- SnRh2Pt (I-4m2): ML-DFT (r2SCAN) lightness (L*) 83.4
- ZrRh4O2Ga (Pmm2): ML-DFT (r2SCAN) lightness (L*) 76.4
- NiCd3 (Pnma): ML-DFT (r2SCAN) lightness (L*) 81.3
- Sr3SnIn2 (P-3m1, no. 164): ML-DFT (r2SCAN) lightness (L*) 82.7
- CaLaMgAl (F-43m, no. 216): ML-DFT (r2SCAN) lightness (L*) 83.2
- Mn2Pd (Fd-3m, no. 227): ML-DFT (r2SCAN) lightness (L*) 78.3
- Y2Cu2Ge3 (C2/m, no. 12): ML-DFT (r2SCAN) lightness (L*) 76.9
- LaAlSn (P4/nmm): ML-DFT (r2SCAN) lightness (L*) 76.1
- Sc3MnN (Cmcm, no. 63): ML-DFT (r2SCAN) lightness (L*) 70.6
- Gd3Pt7Al2 (R-3m, no. 166): ML-DFT (r2SCAN) lightness (L*) 79.7
- FeNiGaSi (Pmmm, no. 47): ML-DFT (r2SCAN) lightness (L*) 75.1
- Sr4Mg2Zr3Zn2Bi10 (I-4m2, no. 119): ML-r2SCAN+rVV10 lightness (L*) 73.4
- AgRh4Ga7 (R-3m, no. 166): ML-DFT (r2SCAN) lightness (L*) 77.5
- Cu3ZnS8 (R-3, no. 148): ML-DFT (r2SCAN) lightness (L*) 46.1
- Hf2SnMn3 (R-3m, no. 166): ML-DFT (r2SCAN) lightness (L*) 77.0
- Ni5Pt4Cu (C2/m, no. 12): ML-DFT (r2SCAN) lightness (L*) 85.9